Estimated by a model fitted to DFT

Pnnm CuSe2(010) on I4/mcm Cr5B3(001)
functional: surrogate r2SCAN+rVV10
work of separation: 4.06 J/m²

SrRuO3(010) [Pnma] on a NaCl(100) [Fm-3m] substrate
functional: surrogate r2SCAN+rVV10
remark: this method failed a lab check: work of separation
work of separation: 1.42 J/m²

Ag(100) [Fm-3m] on a TbNiSb(100) [F-43m] substrate
functional: surrogate r2SCAN+rVV10
remark: this method failed a lab check: work of separation
work of separation: 1.88 J/m²

ZrGe(001) [Pnma] on a PrHg(110) [Pm-3m] substrate
functional: surrogate r2SCAN+rVV10
work of separation: 1.86 J/m²